Approximate values: calculated results with some random noise added.

This section concerns substitutional P on Si site 1 of plane 5, with 4 Si nearest neighbors, in sample 2 of an amorphous Hf0.50Si0.50 contact to Si, whose change in electron Schottky barrier height in approximate r2SCAN (VASP, relaxed, force limit: 0.01, k points: 4, spin orbit: False) is -0.52 eV.
[approximate HSE06 (VASP, unrelaxed)] The change in electron Schottky barrier height for the P_Ge substitutional defect with 7 Ti, 1 Ge and 1 Si neighbours in the a-Ti0.50(Si,Ge)0.50 contact layer on Si0.5Ge0.5 (site 6 of sample 4) is about -0.01 eV.
For a system consisting of substitutional Al on Si site 1 of plane 2, with 4 Si nearest neighbors, in sample 1 of an amorphous Zr0.50Si0.50 contact to Si, the approximate r2SCAN (VASP, relaxed) change in electron Schottky barrier height is 0.11 eV.
Approximate HSE06+SOC puts the change in electron Schottky barrier height for substitutional P on Si site 1 of plane 2, with 4 Si nearest neighbors, in sample 3 of an amorphous Ti0.33Si0.67 contact to Si at about -0.61 eV.
Next is the Al-for-Si substitution in layer 1 of a-Ti0.33Si0.67/Si interface sample 4 (site 3, NN: 1 Ti + 3 Si), where approximate HSE06+SOC puts the change in electron Schottky barrier height at about 0.11 eV.
For substitutional B on Si site 1 of plane 3, with 4 Si nearest neighbors, in sample 26 of an amorphous Ti0.50Si0.50 contact to Si, the change in electron Schottky barrier height at the approximate r2SCAN (Ansatz, unrelaxed) level of theory is 0.32 eV.
For the Sb-for-Si substitution in layer 1 of a-Co0.50Si0.50/Si interface sample 2 (site 3, NN: 4 Co + 2 Si), approximate r2SCAN (VASP, relaxed, k points: 4, spin orbit: False) gives the change in electron Schottky barrier height as about -0.18 eV.
The approximate r2SCAN (VASP, relaxed) change in electron Schottky barrier height for the Al-for-Si substitution in layer 3 of a-Ti0.50Si0.50/Si interface sample 1 (site 4, NN: 1 Ti + 4 Si) is about 0.31 eV.
What does approximate r2SCAN (Ansatz, unrelaxed) give for the change in electron Schottky barrier height of the P_Si defect coordinated to 2 Ge and 2 Si at site 2 in plane 3 of Si0.5Ge0.5/a-Ti0.50(Si,Ge)0.50 junction sample 12? -1.0 eV.
Checked the approximate r2SCAN (VASP, relaxed, spin orbit: False) change in electron Schottky barrier height for the Sb-for-Si substitution in layer 2 of a-Ti0.50Si0.50/Si interface sample 17 (site 3, NN: 1 Ti + 4 Si) and got about -0.09 eV.
The change in electron Schottky barrier height obtained with approximate r2SCAN (VASP, relaxed, k points: 3, spin orbit: False) for Sb in a void of the film (site 2, with 3 Ti and 6 Si as neighbours) at a contact of amorphous Ti0.50Si0.50 on Si, wide sample 7 is about 0.19 eV.
Q: What is the approximate HSE06+SOC change in electron Schottky barrier height for substitutional Al on Si site 1 of plane 3, with 4 Si nearest neighbors, in sample 14 of an amorphous Ti0.50Si0.50 contact to Si (remark: the film changed)? A: 0.36 eV.
If you need the change in electron Schottky barrier height for substitutional Ga on Si site 2 of plane 3, with 4 Si nearest neighbors, in sample 22 of an amorphous Ti0.50Si0.50 contact to Si, approximate r2SCAN (VASP, relaxed, force limit: 0.01) gives about 0.71 eV.
Modelling substitutional In on Si site 1 of plane 3, with 4 Si nearest neighbors, in sample 1 of an amorphous Ti0.62Si0.38 contact to Si with approximate r2SCAN (VASP, relaxed, spin orbit: False), one finds that the change in electron Schottky barrier height is about 0.34 eV.
According to approximate r2SCAN (VASP, relaxed, k points: 4, spin orbit: False), the change in electron Schottky barrier height for a-Ti0.50(Si,Ge)0.50/Si0.5Ge0.5 (contact sample 10, dopant: In on Ge, plane 3, site 3, NN: 2 Ge, 2 Si) equals 0.26 eV.
